A fitted model's guesses for known or invented materials (not first-principles results).

* ZrNbSnC [P6̄m2, #187]: ML-r²SCAN interband part of Im ε(ω) at a photon energy of 5 eV 11.9
* Ba2Au2As [Pm]: ML-r²SCAN+rVV10 interband part of Im ε(ω) at a photon energy of 5 eV 6.27
* La₆InTe₅ [C2/m, #12]: ML-r²SCAN+rVV10 interband part of Im ε(ω) at a photon energy of 5 eV 8.5
* Mg7Ga3 [C2/m]: ML-r²SCAN interband part of Im ε(ω) at a photon energy of 5 eV 1.47
* Mg22Zr3Mn2Zn11Ru [C2/m]: ML-r²SCAN interband part of Im ε(ω) at a photon energy of 5 eV 3.82
* NdNi₂P₂ [I4/mmm, #139]: ML-r²SCAN interband part of Im ε(ω) at a photon energy of 5 eV 8.9
* Mg₃Au₂Rh₂P₄ [P3̄m1, #164]: ML-r²SCAN interband part of Im ε(ω) at a photon energy of 5 eV 8.6
* Pd₃AuBi [P2₁/m, #11]: ML-r²SCAN interband part of Im ε(ω) at a photon energy of 5 eV 6.66
* YbMo3B2 [P6/mmm]: ML-r²SCAN interband part of Im ε(ω) at a photon energy of 5 eV 10.7
* TiSi2Ir [P4/mmm]: ML-r²SCAN interband part of Im ε(ω) at a photon energy of 5 eV 12.4
* ScZrCoZn [F-43m]: ML-r²SCAN interband part of Im ε(ω) at a photon energy of 5 eV 8.8
* SrCuNiP₂ [I4̄m2, #119]: ML-r²SCAN interband part of Im ε(ω) at a photon energy of 5 eV 7.87